Estimates for ideal, clean interfaces

At the surrogate r²SCAN+rVV10 level, MAX-phase V2GaC(0001) covered by B2 VTc(110) shows a work of separation of 5.7 J/m².

At the surrogate r²SCAN+rVV10 level, rhombohedral AgInO2(01-12) covered by orthorhombic Nb3B4(001) (remark: this method failed a lab check: work of separation) shows a work of separation of 2.5 J/m².

At the surrogate r²SCAN+rVV10 level, P63/mcm Ti5Si3(0001) on R-3m MgAl2Se4(0001) (remark: this method failed a lab check: work of separation) shows a work of separation of 0.7 J/m².

According to surrogate r²SCAN+rVV10, I-42d CuGaSe2(110) on Pnma YScO3(001) has a work of separation of 1.3 J/m².

According to surrogate r²SCAN+rVV10, α-Al(111) covered by bcc Nb(111) has a work of separation of 3.5 J/m².

According to surrogate r²SCAN+rVV10, trigonal GaPO4(0001) covered by trigonal SrMg2Sb2(10-11) has a work of separation of 1.8 J/m².

According to surrogate r²SCAN+rVV10, cubic TiW(100) [bcc (100)] covered by cubic ScAl3(100) has a work of separation of 3.2 J/m².

According to surrogate r²SCAN+rVV10, hexagonal MnSb(10-10) covered by trigonal Ta2C(0001) has a work of separation of 3 J/m².

At the surrogate r²SCAN+rVV10 level, tetragonal CaHCl(001) covered by hexagonal WN(10-10) (remark: this method failed a lab check: work of separation) shows a work of separation of 0.3 J/m².

At the surrogate r²SCAN+rVV10 level, orthorhombic RuSb2(110) covered by rutile RuO2(100) (remark: this method failed a lab check: work of separation) shows a work of separation of 1.9 J/m².

At the surrogate r²SCAN+rVV10 level, tetragonal MnPd(101) covered by rutile IrO2(100) shows a work of separation of 3.2 J/m².

At the surrogate r²SCAN+rVV10 level, cubic CdTe(100) covered by hexagonal HfB2(10-11) (remark: this method failed a lab check: work of separation) shows a work of separation of 1.7 J/m².